Estimates for ideal, clean interfaces

film of orthorhombic Ru5Si3(010) on rhombohedral sodium nitrate (10-14) by surrogate r²SCAN+rVV10 (remark: this method failed a lab check: work of separation) -> work of separation (WoS) 0.74 J m-2
film of rock-salt terbium arsenide (100) on orthorhombic SrCaGe(001) by surrogate r²SCAN+rVV10 (remark: this method failed a lab check: work of separation) -> work of separation (WoS) 1 J m-2
film of fcc cobalt(111) on MoSi2-type OsAl2(001) by surrogate r²SCAN+rVV10 (remark: this method failed a lab check: work of separation) -> work of separation (WoS) 3.49 J m-2
film of calcium(001) on Mo-terminated strontium molybdate(IV) (001) by surrogate r²SCAN+rVV10 (remark: this method has passed no lab check, and failed one on pairs that react) -> interfacial cleavage energy 1.76 J m-2
film of hexagonal rhenium(0001) on B2 PrMg(100) by surrogate r²SCAN+rVV10 -> work of separation (WoS) 3.13 J m-2
film of Pt3Sn(111) on rhenium diboride (10−10) by surrogate r²SCAN+rVV10 (remark: this method has passed no lab check, and failed one on pairs that react) -> interfacial cleavage energy 4.04 J m-2
Pm-3n Nb3Sn(110) on P63/mmc Ru2B3(10-10) by surrogate r²SCAN+rVV10 -> work of separation (WoS) 5.35 J m-2
film of C40 niobium digermanide (10-10) on hexagonal tantalum disulfide (0001) by surrogate r²SCAN+rVV10 -> work of separation (WoS) 1.63 J m-2
film of hexagonal rhenium(0001) on cubic Pd3Sn(100) by surrogate r²SCAN+rVV10 -> work of separation (WoS) 4.25 J m-2
film of monoclinic Ir4Si5(001) on hexagonal cadmium sulfide (11-20) by surrogate r²SCAN+rVV10 (remark: this method failed a lab check: work of separation) -> work of separation (WoS) 1.14 J m-2
film of orthorhombic ZrPtGe(100) on monoclinic Hf2Te(100) by surrogate r²SCAN+rVV10 -> work of separation (WoS) 2.3 J m-2
film of hexagonal nickel nitride (10-11) on zinc-blende beryllium telluride (100) by surrogate r²SCAN+rVV10 (remark: this method failed a lab check: work of separation) -> work of separation (WoS) 2.63 J m-2
Fm-3m Co2MnSi(111) on I4/mmm NbPd3(001) by surrogate r²SCAN+rVV10 -> work of separation (WoS) 4.65 J m-2
film of hexagonal Ti2GaC(0001) on rhombohedral RbDyO2(0001) by surrogate r²SCAN+rVV10 (remark: this method failed a lab check: work of separation) -> work of separation (WoS) 0.41 J m-2
film of hexagonal titanium(10-11) on cubic MgPd(111) by surrogate r²SCAN+rVV10 -> work of separation (WoS) 3.58 J m-2
film of titanium disilicide (001) (Fddd) on hexagonal manganese telluride (10-12) by surrogate r²SCAN+rVV10 (remark: this method failed a lab check: work of separation) -> work of separation (WoS) 1.3 J m-2
film of fcc copper(100) on orthorhombic hafnium monosilicide (110) by surrogate r²SCAN+rVV10 -> work of separation (WoS) 3.05 J m-2
film of tetragonal copper(I) sulfide (102) on rhombohedral yttrium oxyfluoride (01-12) by surrogate r²SCAN+rVV10 -> work of separation (WoS) 0.72 J m-2
film of hcp osmium(0001) on cubic hafnium carbide (100) by surrogate r²SCAN+rVV10 -> work of separation (WoS) 3.56 J m-2
film of tetragonal Mo3B2(110) on NiAs-type rhodium monotelluride (10-11) by surrogate r²SCAN+rVV10 -> work of separation (WoS) 3.62 J m-2
film of yttrium(0001) on Si-terminated pentatungsten trisilicide (110) by surrogate r²SCAN+rVV10 (remark: this method has passed no lab check, and failed one on pairs that react) -> interfacial cleavage energy 3.09 J m-2
film of scheelite-type hafnium germanate (001) on trigonal lanthanum oxyselenide (0001) by surrogate r²SCAN+rVV10 -> work of separation (WoS) 2.07 J m-2
film of orthorhombic nickel germanide (001) on tetragonal strontium orthotitanate (001) by surrogate r²SCAN+rVV10 (remark: this method failed a lab check: work of separation) -> work of separation (WoS) 0.96 J m-2
Fm-3m HfN(100) on I4/mmm MoSi2(110) by surrogate r²SCAN+rVV10 -> work of separation (WoS) 2.6 J m-2
Fm-3m Co(100) on P4/nmm NdSF(001) by surrogate r²SCAN+rVV10 (remark: this method failed a lab check: work of separation) -> work of separation (WoS) 1.84 J m-2
film of cubic HoTl(110) on zinc-blende zinc telluride (110) by surrogate r²SCAN+rVV10 (remark: this method failed a lab check: work of separation) -> work of separation (WoS) 1.12 J m-2
film of MAX-phase Zr2InN(0001) on orthorhombic disilicon dinitride oxide (100) by surrogate r²SCAN+rVV10 (remark: this method failed a lab check: work of separation) -> work of separation (WoS) 3.84 J m-2
film of L12 trinickel silicide (111) on rhombohedral Bi2Te2S(0001) by surrogate r²SCAN+rVV10 (remark: this method failed a lab check: work of separation) -> work of separation (WoS) 1.06 J m-2
P-3m1 Co2AlSi2(11-20) on P63/mmc Os(10-10) by surrogate r²SCAN+rVV10 -> work of separation (WoS) 4.57 J m-2
film of PbFCl-type neodymium oxychloride (001) on cubic thallium bromide (110) by surrogate r²SCAN+rVV10 -> work of separation (WoS) 0.28 J m-2
Cmcm Hf3AlN(001) on P63/mmc AuSn(0001) by surrogate r²SCAN+rVV10 -> work of separation (WoS) 2.99 J m-2
film of gallium(010) on dimolybdenum boride (101) by surrogate r²SCAN+rVV10 (remark: this method has passed no lab check, and failed one on pairs that react) -> interfacial cleavage energy 3.56 J m-2